Surrogate-model predictions

A nearest-neighbor pair of interstitial Be and Al on the Y site in cubic Y2O3 in Ia-3 was studied in ML-estimated HSE06 (remark: shallow levels aren't counted), where its depth of the +3/+2 level below the CBM equals 5.37 eV. Within surrogate HSE06, Nb on Al's site next to Si on Al's site in corundum (Al2O3) (remark: shallow levels aren't counted) is found to have a charge transition level (-1/-2) below the conduction band minimum of 0.79 eV. The nearest-neighbour configuration of an extra Ni atom between lattice sites and one N atom in an interstitial position in monoclinic Ga2O3 was studied in estimated HSE06 (remark: shallow levels aren't counted), where its +2/+1 transition level relative to the CBM (downward) equals 2.54 eV. Within ML-predicted HSE06, a nearest-neighbor pair of P at a C site and Cu at a C site in C in Fd-3m (remark: shallow levels aren't counted) is found to have a +1/0 transition level relative to the CBM (downward) of 4.82 eV. Within ML-estimated HSE06, the 1NN complex of Ge on the Hf sublattice with Be on the Zr sublattice in HfZrO4 in Pc (an ordered alloy) (remark: shallow levels aren't counted) is found to have a depth of the +1/0 level below the CBM of 4.63 eV. Within surrogate HSE06, the first-neighbour pair formed by Sb at a site normally held by Al and a single W atom replacing Al in wurtzite AlN in P63mc (remark: shallow levels aren't counted) is found to have a +3/+2 level below the conduction band minimum of 2.86 eV. The nearest-neighbour configuration of Zn on the Ga sublattice and Cr at an interstitial site in zinc-blende GaAs in F-43m was studied in estimated HSE06 (remark: shallow levels aren't counted), where its transition level below conduction band (+1/0) equals 0.86 eV. The Fe_i defect next to C on the O sublattice in low quartz (SiO2) was studied in surrogate HSE06 (remark: shallow levels aren't counted), where its +1/0 level below the conduction band minimum equals 4.09 eV. The 1NN complex of the F-on-O substitution with an extra Ni atom between lattice sites in monoclinic HfO2 was studied in estimated HSE06 (remark: shallow levels aren't counted), where its energy of the +2/+1 transition below the conduction band bottom equals 2.75 eV. Within ML-estimated HSE06, substitutional B on the Si site paired with one Ni atom in an interstitial position at nearest-neighbour distance in SiGe, ordered as zinc blende (the real alloy is random) (remark: shallow levels aren't counted) is found to have a CBM-referenced depth of ε(+1/0) of 1.07 eV. In on the W sublattice paired with the Be-on-W substitution at nearest-neighbour distance in bulk 2H-WS2 was studied in estimated HSE06 (remark: shallow levels aren't counted), where its transition level below conduction band (-1/-2) equals 0.96 eV. Cu at a site normally held by C and the Cu_i defect side by side in 4H-SiC in P63mc was studied in ML-estimated HSE06 (remark: shallow levels aren't counted), where its distance of the 0/-1 level below the conduction band equals 1.51 eV. The Al_Ga substitutional defect immediately neighbouring the C interstitial in In0.5Ga0.5As, with In and Ga in alternate (001) planes (the real alloy is mostly random) was studied in surrogate HSE06 (remark: shallow levels aren't counted), where its +2/0 level below the conduction band minimum equals 0.42 eV. Ba on Sc's site next to Zr on Sc's site in bixbyite Sc2O3 was studied in ML-HSE06 (remark: shallow levels aren't counted), where its 0/-2 level below the conduction band minimum equals 0.31 eV. A single C interstitial next to Ga occupying one In site in zinc-blende InP was studied in surrogate HSE06 (remark: shallow levels aren't counted), where its depth of the 0/-1 level below the CBM equals 0.03 eV.